Predictions of a model fitted to DFT for known or invented materials

Nb3Mo3B4 (Amm2) by ML-r2SCAN meta-GGA => plasma frequency 4.31 eV